Estimated by a model fitted to DFT

## V3Sb(100)/CaO(100) stack
ML-estimated r2SCAN+rVV10 results
remark: this method failed a lab check: work of separation
work of separation: 1.77 J/m²

## Pt3Si(11-1)/MgPSe3(0001) stack
ML-estimated r2SCAN+rVV10 results
remark: this method failed a lab check: work of separation
work of separation: 0.71 J/m²